Estimates from a network trained on simulations for materials that may not exist (not calculations):

With ML-r²SCAN, we obtain for GaAl6BO12 (space group No. 2) (remark: without LO-TO splitting) a top zone-centre optical mode of 1031 cm^-1.
Calculations on a MoSc2O6(001) slab (space group No. 136) (from the bulk band edges) with ML-HSE yield an E_vac − E_VBM of 5.79 eV.
Calculations on hexagonal Cr2AlC (0001) grown on rhombohedral MgAl2Se4 (0001) with ML-r2SCAN+rVV10 (remark: this method failed a lab check) yield an ideal work of separation of 1.15 J/m^2.
Calculations on SnSe (010) (Cmcm) grown on monoclinic SrBi2O4 (100) with ML-r2SCAN+rVV10 with HSE06 band edges yield a valence band lineup (SnSe measured from SrBi2O4) of 1.64 eV.
Calculations on the interface of Si0.65625Ge0.21875Sn0.125 with Si, (001) orientation, at the in-plane lattice constant of Si0.59375Ge0.40625 with ML-HSE06 + SOC (remark: this method failed a lab check) yield a conduction band lineup (Si measured from Si0.65625Ge0.21875Sn0.125) of -0.31 eV.
With ML-r²SCAN, we obtain for an AlAgTeSe(11-1) slab (space group No. 9) (from the bulk band edges) an E_vac − E_VBM of 5.59 eV.
Calculations on a LiCa3O(110) slab (space group No. 221) with ML-r²SCAN yield a work function Φ of 2.82 eV.
Calculations on CaAgSe2O6 (space group No. 15) with ML-r²SCAN yield an electronic part of the relative permittivity (εel) of 4.23.
Calculations on the (11-22) surface of Zr5Ge3N (space group P63/mcm) with ML-r²SCAN yield a work function Φ of 3.66 eV.
With an ML model of a learned potential, we obtain for a-S65Te35 a mass density ρm of 3.67 g/cc.
Calculations on C4H4Al6S4Zn (space group No. 19) with ML-r2SCAN+rVV10 yield a mh* of 3.4 mₑ.
Calculations on the interface of KPO3 with BaSnO3, (001) orientation, at the in-plane lattice constant of KNbO3 with an ML model of a dielectric-dependent hybrid + SOC (remark: this method failed a lab check) yield a conduction band lineup (BaSnO3 measured from KPO3) of -0.10 eV.
Calculations on a-Ge0.54Ti0.36Bi0.1O1.95 with ML-r2SCAN+rVV10 (remark: a learned potential made the glass) yield an E-modulus of 64 GPa.
With ML-r2SCAN0, we obtain for ZnSi2O5 (space group No. 7) an electronic part of the relative permittivity (εel) of 2.28.
Calculations on bilayer NbTe2I2 with ML-r2SCAN+rVV10 (remark: this method failed a lab check) yield a W_sep of 0.238 J/m^2.
Calculations on a TcMoTa2(100) slab (space group No. 225) with ML-r2SCAN+rVV10 yield a work function Φ of 3.74 eV.